Estimates from a network trained on simulations for real and hypothetical materials (not simulated directly):

Within ML-r²SCAN+rVV10 with HSE06 band edges, P63/mmc Cr2AlC(0001) on R-3 CrI3(0001) (remark: this method failed a lab check) is found to have a Schottky barrier to the conduction band of 0.57 eV.
Within ML-r²SCAN+rVV10 with HSE06 band edges, the In(101)/K$_2$MgH$_4$(001) interface, lattice match 2 (remark: this method failed a lab check) is found to have a Schottky barrier to the conduction band of 2.27 eV.
the Tm(10$\bar{1}$0)/BeO$_2$H$_2$(101) interface was studied in ML-r²SCAN+rVV10 with HSE06 band edges (remark: this method failed a lab check; 4f levels left out), where its Schottky barrier to the conduction band equals 1.55 eV.
Fm-3m Al(100) on F-43m BeSe(100) was studied in ML-r²SCAN+rVV10 with HSE06 band edges (remark: this method failed a lab check), where its Schottky barrier to the conduction band equals 1.74 eV.
the SrTl(110)/tetragonal BaTiO$_3$(100) interface was studied in ML-r²SCAN+rVV10 with HSE06 band edges (remark: this method failed a lab check), where its Schottky barrier to the conduction band equals 0.06 eV.
the DyH$_2$(111)/MgTe(10$\bar{1}$0) interface was studied in ML-r²SCAN+rVV10 with HSE06 band edges (remark: this method failed a lab check; 4f levels left out), where its Schottky barrier to the conduction band equals 0.86 eV.
Within ML-r²SCAN+rVV10 with HSE06 band edges, the Zr$_5$Te$_6$(11$\bar{2}$0)/BaSrTi$_2$O$_6$(100) [perovskite (110)] interface (remark: this method failed a lab check) is found to have a Schottky barrier to the conduction band of 0.02 eV.
the Co$_2$MnGe(110)/AlP(110) interface was studied in ML-r²SCAN+rVV10 with HSE06 band edges (remark: this method failed a lab check), where its Schottky barrier to the conduction band equals 0.43 eV.
the TbHg(110)/CsAgO(100) interface was studied in ML-r²SCAN+rVV10 with HSE06 band edges (remark: this method failed a lab check; 4f levels left out), where its Schottky barrier to the conduction band equals 0.35 eV.
Within ML-r²SCAN+rVV10 with HSE06 band edges, the ZrRu(110)/GaSb(110) interface (remark: this method failed a lab check) is found to have a Schottky barrier to the conduction band of 0.29 eV.
Within ML-r²SCAN+rVV10 with HSE06 band edges, Immm Nb3B4(001) on P4mm BaTiO3(100) (remark: this method failed a lab check) is found to have a Schottky barrier to the conduction band of 0.26 eV.
Within ML-r²SCAN+rVV10 with HSE06 band edges, Pm-3m NbIr3(100) on P4/nmm BiOCl(001) (remark: this method failed a lab check) is found to have a Schottky barrier to the conduction band of -0.26 eV.